Estimates from a network trained on simulations for known or invented materials:

ML-r2SCAN run on Ba2Al6O11 (space group P42/mnm) finished: rigidity modulus = 68 GPa